Machine-learning estimates, not calculations

Formula  Theory  Remark  Work of separation [J/m²]
Ag (111) (Fm-3m)/SmRh (100) (Pm-3m) interface  ML-predicted r2SCAN+rVV10  -  2.74
Pm-3n Nb3Au(110) on P2/c Lu2WO6(001)  ML-predicted r2SCAN+rVV10  this method failed a lab check: work of separation  3.59
Na (110) (Im-3m)/CuAu (001) (P4/mmm) interface  ML-predicted r2SCAN+rVV10  -  1.55
KLaO2 (0001) (R-3m)/MoS2 (0001) (R3m) interface  ML-predicted r2SCAN+rVV10  -  0.28
C2/m Pt3Si(10-1) on Fm-3m PbTe(110)  ML-predicted r2SCAN+rVV10  this method failed a lab check: work of separation  1.3
Co2B (101) (I4/mcm)/TaNi3 (001) (Pmmn) interface  ML-predicted r2SCAN+rVV10  -  4.55
LaPd3 (110) (Pm-3m)/SrBi2O4 (100) (C2/m) interface  ML-predicted r2SCAN+rVV10  this method failed a lab check: work of separation  1.23
Mo2GaC (0001) (P63/mmc)/Al (110) (Fm-3m) interface  ML-predicted r2SCAN+rVV10  -  4
ScRh3 (111) (Pm-3m)/MoO2 (10-1) (P21/c) interface  ML-predicted r2SCAN+rVV10  -  2.93
Al (111) (Fm-3m)/RuAl (110) (Pm-3m) interface  ML-predicted r2SCAN+rVV10  -  4.32
Co2FeAl (110) (Fm-3m)/AgAlS2 (103) (I-42d) interface  ML-predicted r2SCAN+rVV10  this method failed a lab check: work of separation  1.76
P3112 V6C5(0001) on Im-3m Li(111)  ML-predicted r2SCAN+rVV10  -  2.88